The following values are all machine-learning estimates of the named functional's results, rather than calculations or measurements. Some random noise has been added.

We report the ML-estimated r2SCAN best-site segregation energy for Be at a site normally held by Ge at the plane of contact between TiCu2Al and Ge(111) (remark: an idealized interface) as -1.3 eV.
Applied to Cu at an interstitial site at the interface that Si(001) forms with amorphous Ga0.7La0.3O1.5 (remark: an idealized interface; a learned potential made the glass), ML-estimated r2SCAN gives the interfacial segregation energy (energy at the preferred interface site, taking the semiconductor interior as zero) as about -1.15 eV.
Note that the ML-estimated r2SCAN segregation energy (negative when the best interface site is more stable than a site inside the semiconductor) for substitutional B on the Si site at the interface of Si(001) with an overlayer of HfH2 (remark: an idealized interface) is about -0.76 eV.
In the ML-estimated r2SCAN description of an interface between LaSi (FeB type) and Ge(110) containing the Mo_i defect (remark: an idealized interface), the bulk-to-interface transfer energy (dopant energy at the best interface site minus that in the semiconductor) is -3.0 eV.
In ML-estimated r2SCAN, the segregation energy per atom (most stable interface position minus a position inside the semiconductor) associated with S on the Si sublattice located at the SiGe(001)/Mg boundary (remark: an idealized interface) is -4.55 eV.
Entry for an interface between Zr5Ge3 and Si(001) containing Bi on the Si sublattice (remark: an idealized interface): ML-estimated r2SCAN segregation energy = -1.6 eV.
The value we adopt for the ML-estimated r2SCAN bulk-to-interface segregation energy of Se substituting for Si at the plane of contact between Yb3Si5 and SiGe(001) (remark: an idealized interface) is -3.0 eV.
Checked the ML-estimated r2SCAN bulk-to-interface transfer energy (dopant energy at the best interface site minus that in the semiconductor) for the W_i defect in the interfacial region of Be/Si(110) (remark: an idealized interface) and got about -2.46 eV.
For the dopant segregation energy (best interface site relative to the semiconductor interior, negative if the interface is preferred) for the N_i defect at the plane of contact between La5Si3 (relaxed from COD 1531377) and Ge(111) (remark: an idealized interface), the ML-estimated r2SCAN value is about -3.7 eV.
With the ML-estimated r2SCAN functional, the interface segregation energy (referenced to the dopant inside the semiconductor, negative if the best interface site attracts it) for one Zn atom in an interstitial position located at the Ge(111)/Nb5Si3 boundary (remark: an idealized interface) works out to -1.9 eV.
With ML-estimated r2SCAN, the bulk-to-interface transfer energy (dopant energy at the best interface site minus that in the semiconductor) for RhBi on Si(001) with one Zn atom in an interstitial position at the interface (remark: an idealized interface) is -2.1 eV.
At the ML-estimated r2SCAN level, the best-site segregation energy for LaZn (relaxed from COD 9008827) on Si(001) with substitutional B at the interface (remark: an idealized interface) is -0.9 eV.
Checked the ML-estimated r2SCAN bulk-to-interface transfer energy (dopant energy at the best interface site minus that in the semiconductor) for an interface between Cr3Ga and Si(111) containing substitutional As on the Si site (remark: an idealized interface) and got -0.35 eV.
Note that the ML-estimated r2SCAN bulk-to-interface segregation energy for the TaGe2/Ge(111) heterointerface hosting a single Ta interstitial (remark: an idealized interface) is -3.83 eV.
With exchange and correlation described by ML-estimated r2SCAN, the segregation energy (energy change on moving the dopant from inside the semiconductor to its most stable interface site) for an interface between Mo and Si(111) containing an extra Na atom between lattice sites (remark: an idealized interface) is -1.25 eV.
When the S interstitial located at the Si(111)/Zr5Si3 (Mn5Si3 type) boundary (remark: an idealized interface) is treated with ML-estimated r2SCAN, the segregation energy (final minus initial energy as the dopant leaves the semiconductor interior for the best interface site) is -5.5 eV.
At the ML-estimated r2SCAN level, the segregation energy (dopant energy at the best interface site minus that inside the semiconductor) for S at an interstitial site where Hf2Ga3 meets Si(110) (remark: an idealized interface) is -3.3 eV.
For one B atom in place of a host Si atom placed at the amorphous HfO2-on-Si3Ge(001) interface (remark: an idealized interface; a learned potential made the glass), ML-estimated r2SCAN gives the solute segregation energy (energy with the dopant at its preferred interface site less that with it in the semiconductor) as -0.7 eV.
